{"formula": "NiBiGaO4", "sg": "P4122", "xc": "ML-r²SCAN+U", "hole mass [m_e]": 3.0}
{"formula": "SrCaBi2O6", "sg": "P21/c", "case": "v_Ca migration, ion charge: 2, path: the easiest", "xc": "ML-HSE06 on a learned potential's paths", "migration barrier [eV]": 2.2}